{"compound": "melt-quenched amorphous Ga₂₂.₉La₁₆.₆Sr₂.₁O₅₂.₆N₅.₈", "method": "an ML model of a learned potential", "mass per unit volume [g/cm³]": 5.2}
{"compound": "trigonal Al₃Ga₃As₂S₆", "space_group": "#143", "method": "ML-DFT-r2SCAN", "high-frequency dielectric constant ε_∞": 5.9}
{"compound": "monoclinic Hf₆As₅ (101̄)", "space_group": "#12", "method": "an ML model of the study of adsorption in HSE06+D4 (starting from r²SCAN's structures)", "energy change on nitrogen adsorption using the HSE06 hybrid functional with Grimme's D4 dispersion [eV]": -2.3}
{"compound": "SrGa12O19", "space_group": "P63mc", "system": "(20-21) surface", "method": "ML-DFT-r2SCAN", "surface energy γ [J m⁻²]": 1.7}
{"compound": "β-Al₀.₇₅In₀.₂₅GaO₃/β-Al₀.₅In₀.₂₅Ga₁.₂₅O₃ heterojunction, pseudomorphic on β-Ga₂O₃(001)", "method": "an ML model of a dielectric-dependent hybrid + spin-orbit coupling", "remark": "this method failed a lab check", "valence-band offset (first layer minus the second layer) [eV]": -0.1}
{"compound": "orthorhombic Sr₂NpP₃", "space_group": "#36", "method": "ML-DFT-r2SCAN", "m_h* [m_e]": 2.1}
{"compound": "InTi/a-SiO₂ stack", "method": "ML-DFT-r2SCAN", "remark": "a learned potential made the glass; this method failed a lab check", "gate electrode EWF [eV]": 4.1}
{"compound": "monoclinic CdZn₂Te₃", "space_group": "#9", "method": "ML-r²SCAN+rVV10", "remark": "without LO-TO splitting", "maximum zone-center phonon frequency (no LO-TO splitting) [cm^-1]": 186}
{"compound": "melt-quenched amorphous TeS (atomic ratio Te:S = 89:11)", "method": "an ML model of a learned potential", "mass per unit volume [g/cm³]": 5.6}
{"compound": "PtGe₂ on a 3C-SiC(110) substrate", "method": "ML-r²SCAN with HSE06 band edges", "remark": "this method failed a lab check", "n-type Schottky barrier [eV]": 0.7}
{"compound": "rhombohedral Zr₂B₂C", "space_group": "#166", "method": "ML-DFT-r2SCAN", "shear modulus μ [GPa]": 208}
{"compound": "amorphous Si89Mg11 oxynitride with 32% N", "method": "an ML model of a learned potential", "mass per unit volume [g/cm³]": 2.6}